Estimates, from a fitted model

# ML-estimated formation enthalpy [eV per atom]; ML-estimated atomic volume [Å³]; ML-estimated total thermal conductivity [W/(m K)]
Cs₆TiIr₂F₁₈ -2.75 18.8 0.8
LaH₃C₁₂N₁₈ 0.12 12.7 5.4
PdGa₄ [Ccce] -0.32 17.1 31
RbGdBr₄ -2.14 35 0.68
Gd2Sn5Ru3 [P4/mnc] -0.50 21 5.3
FeClF₈ -1.44 14.6 1.4
Ru71Si29 -0.35 13.1 12
As3S [Im-3] -0.09 24 2.9